Q: What does ML-r2SCAN+rVV10 with HSE06 band edges give for the cubic RbBr(100)/kesterite-type Cu2ZnSnS4(001) heterointerface, coincidence cell 2?
A: The hole barrier from the film into the substrate is -2.22 eV.

Task: estimate the ML-r2SCAN+rVV10 with HSE06 band edges result for the cubic CoAl2O4(110)/rhombohedral Al2O3(0001) heterointerface.
Answer: hole barrier from the film into the substrate 1.38 eV

Q: What does ML-r2SCAN+rVV10 with HSE06 band edges give for the rhombohedral Sb2Te3(0001)/hexagonal MoSe2(0001) heterointerface?
A: The hole barrier from the film into the substrate is 0.52 eV.

Q: What does ML-r2SCAN+rVV10 with HSE06 band edges give for the rhombohedral GeTe(11-20)/hexagonal CdSe(10-10) heterointerface?
A: The hole barrier from the film into the substrate is 1.27 eV.